# Neural-network predictions (not simulated directly)

With ML-r²SCAN, we obtain for CoSeF6 [No. 148] a cohesive energy of 3.49 eV/atom.
Calculations on Ti2Ni2CsCo [No. 122] with ML-r²SCAN+rVV10 yield a cohesive energy of 4.26 eV/atom.
Calculations on Ba3BiAs2 [No. 164] with ML-r²SCAN yield a cohesive energy of 3.55 eV/atom.
With ML-r²SCAN+rVV10, we obtain for Pt3Ge4IrSe4 [No. 1] a cohesive energy of 4.94 eV/atom.
Calculations on Ge2Bi6SO14 [No. 4] with ML-r²SCAN yield a cohesive energy of 4.22 eV/atom.
Calculations on Mg2ZrZn3 [No. 123] with ML-r²SCAN yield a cohesive energy of 2.42 eV/atom.
With ML-r²SCAN+rVV10, we obtain for CdY2Ga2P4Te [No. 5] a cohesive energy of 4.20 eV/atom.
With ML-r²SCAN, we obtain for LaMnYRu2 [No. 69] a cohesive energy of 5.01 eV/atom.